Estimates only: a machine-learned model predicted what each named method would give, and no value below is a calculation or measurement. Some random noise has been added.

The ML-estimated HSE06 data give the association energy (neutral defects, positive if bound) for Se on P's site next to interstitial Cl in zinc-blende GaP (F-43m) as 1.2 eV.
At the ML-estimated HSE06 level, the association energy for neutral defects (positive = bound) for a Te–Mg defect pair (TeO–MgCu) in cuprous oxide (Pn-3m) is 0.2 eV.
System: Sb on As's site next to Sb on B's site in cubic BAs (F-43m); functional: ML-estimated HSE06; binding energy (positive if they attract) (between neutral defects): 0.7 eV.
According to ML-estimated HSE06, the binding energy (positive if they attract) (between neutral defects) for a boron-for-gallium substitution neighboring chromium in an interstitial position (B_Ga–Crᵢ) in zinc-blende AsGa equals 0.9 eV.
With the ML-estimated HSE06 functional, the association energy (neutral defects, positive means attraction) for a Sb–Sc defect pair (Sb_O–Scᵢ) in wurtzite BeO (P6₃mc) works out to 3.4 eV.
Note that the ML-estimated HSE06 binding energy E_b (neutral defects, energy cost of separating the pair) for the silicon-aluminum pair (Si(O)–Alᵢ) in anatase O₂Ti is -0.5 eV.
Checked the ML-estimated HSE06 association energy for neutral pair from neutral constituents (energy cost of separating the pair) for a pair made of Co at an interstitial site and a N substitutional in cubic diamond (C) and got about 4.70 eV.
System: Bi on C's site next to Y on C's site in C (Fd-3m); functional: ML-estimated HSE06; Eb for neutral pair from neutral constituents (energy released on pairing): about 3.84 eV.
The complex binding energy for neutral pair from neutral constituents (energy cost of separating the pair) that ML-estimated HSE06 assigns to O on C's site next to interstitial Ag in 3C-SiC (F-43m) is 2.87 eV.
Applied to Ni on B's site next to interstitial Pt in h-BN (P63/mmc), ML-estimated HSE06 gives the E_bind for neutral pair from neutral constituents (positive means attraction) as about 1.8 eV.
The ML-estimated HSE06 value of the binding energy Eb (positive = bound) for neutral defects for the sulfur self-interstitial complexed with substitutional tantalum on the tungsten site in 2H-WS2 is 0.1 eV.
Evaluating the Eb (> 0 is attractive) for neutral pair from neutral constituents for P on Hf's site next to interstitial Cu in HfSiO4 (I41/amd) with ML-estimated HSE06 gives about 3.8 eV.
Using ML-estimated HSE06, we find that the pairing energy for neutral defects (isolated defects minus complex) for the H(i)-Zn(i) complex in cubic boron monoarsenide (F-43m) is 1.6 eV.
In the case of F on O's site next to Ti on Al's site in theta-Al2O3 (C2/m), the binding energy of the complex (isolated defects minus complex) for neutral pair from neutral constituents from ML-estimated HSE06 is about 0.54 eV.
ML-estimated HSE06 | Ba on Sn's site next to interstitial Sc in alpha-SnO (P4/nmm) | association energy (neutral pair from neutral constituents, > 0 is attractive) | about 0.6 eV
The binding energy of the complex (positive if bound) for neutral pair from neutral constituents that ML-estimated HSE06 assigns to a Si-for-Zn substitution next to the Au interstitial in zinc-blende ZnSe (F-43m) is about 1.38 eV.
The value we adopt for the ML-estimated HSE06 E_bind (isolated defects minus complex) for neutral pair from neutral constituents of interstitial Fe next to interstitial Mn in HfSiO4 (I41/amd) is 0.3 eV.
Here the association energy (isolated defects minus complex) for neutral pair from neutral constituents for a Te–Ti defect pair (TeO–TiSi) in zircon-type ZrSiO<sub>4</sub> is given by ML-estimated HSE06 as 1.4 eV.
